InSn$_{4}$Te$_{2}$ [R-3m] | ML-DFT (r2SCAN) | bulk modulus 30 GPa
(10-1)-oriented Rb$_{6}$Bi$_{2}$TeO$_{3}$S$_{4}$ surface [P2$_{1}$/m] | ML-DFT (r2SCAN) | VBM depth below vacuum 3.8 eV
Zr$_{12}$Sc$_{3}$Cr$_{14}$Si$_{3}$Ru$_{3}$Rh$_{3}$ [F-43m], Rh–Si exchange defect, charge: 0 | ML-DFT (r2SCAN) | E$_{f}$ (close antisite pair) 0.5 eV
La6HgGe2S14 [P3], at 300 K | ML-DFT (r2SCAN) | phonon thermal conductivity of the isotopically pure crystal 1.5 W/(m K)
As$_{2}$Te$_{3}$(100) on a SrUO$_{4}$(11-20) substrate | ML-r²SCAN+rVV10 (remark: this method failed a lab check) | interfacial work of separation 0.3 J m⁻²
(001)-oriented ordered ZnTe$_{0.75}$Se$_{0.25}$ surface [Immm], from the bulk band edges | ML-DFT (r2SCAN) | VBM depth below vacuum 5.1 eV
NaTa$_{0.25}$Sb$_{0.75}$O$_{3}$/Ba$_{0.5}$Sr$_{0.5}$TiO$_{3}$ on a (001) SrHfO$_{3}$ substrate | an ML model of a dielectric-dependent hybrid + SOC (remark: this method failed a lab check) | valence band step from Ba$_{0.5}$Sr$_{0.5}$TiO$_{3}$ to NaTa$_{0.25}$Sb$_{0.75}$O$_{3}$ -0.7 eV
non-crystalline TeO$_{2}$-Nb$_{2}$O$_{5}$-Bi$_{2}$O$_{3}$ (molar ratio 87:10.2:2.8) | ML-r²SCAN+rVV10 (remark: a learned potential made the glass) | mass density 5.6 g/cm3
CaSiO$_{3}$ [C2/c], C$_{\mathrm{O}}$ defect, optimal growth conditions for forming the defect | ML-r²SCAN with HSE06 band edges (remark: further charges may be stable) | defect formation energy E^f for a mid-gap Fermi level 3.9 eV
Sn2Ta2O7 [Cm] | ML-hybrid DFT (HSE06) (remark: without LO-TO splitting) | highest optical phonon frequency at Γ 912 cm⁻¹
PdSi$_{15}$O$_{32}$ [C2] | ML-r²SCAN0 | ΔH$_{f}$ -2.9 eV per atom
TiSi$_{2}$(021) [Cmcm] contact on SiO$_{2}$(100) [I-42d] | ML-r²SCAN+rVV10 with HSE06 band edges (remark: this method failed a lab check) | n-type barrier height 3.0 eV